Estimates for ideal, clean interfaces

Pm-3m LiTl(111) on R-3m SrSn2As2(0001) | surrogate r2SCAN+rVV10 | work per unit area to separate the interface into two free surfaces 0.6 J/m²
I4/mmm HfH2(112) on Fm-3m SrO(100) | surrogate r2SCAN+rVV10 (remark: this method failed a lab check: work of separation) | work per unit area to separate the interface into two free surfaces 1 J/m²
Fm-3m Pt(111) on P3121 GaPO4(10-12) | surrogate r2SCAN+rVV10 (remark: this method failed a lab check: work of separation) | work per unit area to separate the interface into two free surfaces 1.5 J/m²
CoSn2(100) [I4/mcm] on Bi2Ru2O7(111) [Fd-3m] | surrogate r2SCAN+rVV10 | work per unit area to separate the interface into two free surfaces 1.3 J/m²
Nb5Te4(110) [I4/m] on Hf2Ge(211) [I4/mcm] | surrogate r2SCAN+rVV10 | work per unit area to separate the interface into two free surfaces 1.7 J/m²
LiO(11-20) [P63/mmc] on Sc2Se3(001) [Fddd] | surrogate r2SCAN+rVV10 | work per unit area to separate the interface into two free surfaces 1.4 J/m²
TaN-terminated ε-Fe2N-structured Ta2N(11−21)–Ru(0001) interface | surrogate r2SCAN+rVV10 (remark: this method has passed no lab check, and failed one on pairs that react) | reversible work per unit area to separate the interface into two free surfaces 5.1 J/m²
CuCl(111)A [F-43m] on CaF2(111) [Fm-3m] | surrogate r2SCAN+rVV10 | work per unit area to separate the interface into two free surfaces 0.3 J/m²
Fdd2 PtF4(010) on F-43m AgI(100) | surrogate r2SCAN+rVV10 | work per unit area to separate the interface into two free surfaces 1.1 J/m²
Zn(10-10) [P63/mmc] on W(110) [Im-3m] | surrogate r2SCAN+rVV10 | work per unit area to separate the interface into two free surfaces 3.1 J/m²
Fd-3m La2Zr2O7(110) on R-3m Bi2Se3(0001) | surrogate r2SCAN+rVV10 | work per unit area to separate the interface into two free surfaces 0.3 J/m²
Fm-3m AcH2(111) on P4/mmm PdHg(110) | surrogate r2SCAN+rVV10 | work per unit area to separate the interface into two free surfaces 2 J/m²
I41md NbAs(001) on Pnma IrSi(011) | surrogate r2SCAN+rVV10 | work per unit area to separate the interface into two free surfaces 4.5 J/m²
P21/m PbTi3O7(001) on Pmn21 Ag3PSe4(010) | surrogate r2SCAN+rVV10 | work per unit area to separate the interface into two free surfaces 0.5 J/m²
MnPt(001) [P4/mmm] on Pd7Se4(010) [P21212] | surrogate r2SCAN+rVV10 | work per unit area to separate the interface into two free surfaces 3.2 J/m²
ZrRh3(111) [Pm-3m] on Yb(110) [Fm-3m] | surrogate r2SCAN+rVV10 | work per unit area to separate the interface into two free surfaces 2.6 J/m²